Surrogate-model predictions

{"formula": "lead chlorofluoride (001) (P4/nmm) with a lanthanum antimonide (100) (Fm3̄m) overlayer", "xc": "surrogate r²SCAN+rVV10", "remark": "this method failed a lab check: work of separation", "work of separation [J/m²]": 0.3}
{"formula": "scandium monotelluride (101̄0) (P6₃/mmc) with a nickel monoaluminide (110) (Pm3̄m) overlayer", "xc": "surrogate r²SCAN+rVV10", "work of separation [J/m²]": 0.99}